Machine-learning estimates, not calculations

Task: estimate the estimated HSE result for a pair made of a Cu dopant on a Hf site and a Zr dopant on a Hf site (CuHf–ZrHf) in baddeleyite-type hafnia (remark: shallow levels aren't counted).
Answer: triple acceptor level (2-/3-) above Ev 3.11 eV

Task: estimate the ML-HSE result for a pair made of an As-on-Ga antisite defect and a Be dopant on a Ga site (AsGa–BeGa) in zinc-blende gallium(III) arsenide (space group F-43m, no. 216).
Answer: association energy ((As_Ga-Be_Ga)^0 from As_Ga^+ + Be_Ga^-, positive if bound) 0.3 eV

Q: What does ML-estimated r²SCAN give for interstitial Bi diffusion in β-gallium(III) oxide (q = +5)?
A: The migration barrier is 1.94 eV.

Task: estimate the ML-predicted HSE result for a pair made of a Sr dopant on a Zr site and a Zr-site vacancy (SrZr–VZr) in monoclinic zirconium dioxide (space group P2_1/c, no. 14).
Answer: association energy ((Sr_Zr-V_Zr)^6- from Sr_Zr^2- + V_Zr^4-, positive if bound) -0.84 eV